Machine-learning estimates, not calculations

1. HfZrO₄ [Pc, #7], magnesium–iron complex (Mg(Zr)–Fe(Zr)), ordered arrangement of the alloy atoms: estimated HSE06 binding energy for Fe(Zr)⁰ + Mg(Zr)²⁻ ⇌ (Fe(Zr)-Mg(Zr))²⁻ (energy cost of separating the pair) 0.29 eV